compound; functional; remark; electron Schottky barrier [eV]
CaAl2/6H-SiC(0001) interface; ML-r2SCAN with HSE06 band edges; this method failed a lab check; 0.94
TaMoN/AlN(0001) interface; ML-r2SCAN with HSE06 band edges; this method failed a lab check; 2.77
Hf3Si2/ZnO(10-10) interface; ML-r2SCAN with HSE06 band edges; this method failed a lab check; -0.24
LaZn/InGaP2(110) interface; ML-r2SCAN with HSE06 band edges; this method failed a lab check; 0.71
InP3/AlAs(110) interface; ML-r2SCAN with HSE06 band edges; this method failed a lab check; 0.86
Nb5Sb4/Ge(110) interface; ML-r2SCAN with HSE06 band edges; this method failed a lab check; 0.59
MgIr2 on GaSb(001); ML-r2SCAN with HSE06 band edges; this method failed a lab check; 0.33
ZrNi2Si2/CdTe(110) interface; ML-r2SCAN with HSE06 band edges; this method failed a lab check; 0.14